Machine-learning estimates for known or invented materials

Task: estimate the ML-r2SCAN meta-GGA result for amorphous Te71Al27Y2 oxynitride with 30% N (remark: a learned potential made the glass).
Answer: predicted E_gap (incl. tail states) 1.9 eV

Task: estimate the ML-HSE06 hybrid DFT result for a-Si₀.₁₉Sb₀.₀₇S₀.₇₄ (remark: a learned potential made the glass).
Answer: predicted Eg (without band tails) 3.0 eV

Q: What does ML-r2SCAN+D3 give for a-Ga₀.₇Ge₀.₁₈Sb₀.₁₂ (remark: a learned potential made the glass)?
A: The predicted Eg (without band tails) is 1.5 eV.

Q: What does ML-r2SCAN meta-GGA give for a-Al₀.₅₅Si₀.₃₃La₀.₁₂O₁.₆₆₅ (remark: a learned potential made the glass)?
A: The predicted E_gap (incl. tail states) is 4.3 eV.

Q: What does ML-r2SCAN+D3 give for a-Ge₀.₂₉Te₀.₁₅Se₀.₂S₀.₃₆ (remark: a learned potential made the glass)?
A: The predicted Eg (without band tails) is 1.7 eV.

Q: What does ML-HSE06 hybrid DFT give for a-SiMgOxNy (Si:Mg = 89:11, O:N = 79:21) (remark: a learned potential made the glass)?
A: The predicted E_gap (incl. tail states) is 4.8 eV.

Q: What does ML-HSE06 hybrid DFT give for a-(SiO₂)₀.₉₅₃(La₂O₃)₀.₀₄₇ (remark: a learned potential made the glass)?
A: The predicted E_gap (incl. tail states) is 6.1 eV.

Q: What does ML-HSE06 hybrid DFT give for a-SiLaMgOxNy (Si:La:Mg = 52:33:15, O:N = 65:35) (remark: a learned potential made the glass)?
A: The predicted E_gap (incl. tail states) is 4.1 eV.

Q: What does ML-HSE06 hybrid DFT give for a-Al₀.₆₃La₀.₁₇Mg₀.₁₃Si₀.₀₇O₁.₄₇ (remark: a learned potential made the glass)?
A: The predicted E_gap (incl. tail states) is 5.3 eV.

Task: estimate the ML-HSE06 hybrid DFT result for amorphous Si82La13Ti5 oxynitride with 32% N (remark: a learned potential made the glass).
Answer: predicted E_gap (incl. tail states) 3.6 eV

Task: estimate the ML-HSE06 hybrid DFT result for a-Si₀.₉₃Mg₀.₀₇O₁.₉₃ (remark: a learned potential made the glass).
Answer: predicted E_gap (incl. tail states) 6.0 eV

Task: estimate the ML-HSE06 hybrid DFT result for a-TeScOxNy (Te:Sc = 64:36, O:N = 65:35) (remark: a learned potential made the glass).
Answer: predicted E_gap (incl. tail states) 2.8 eV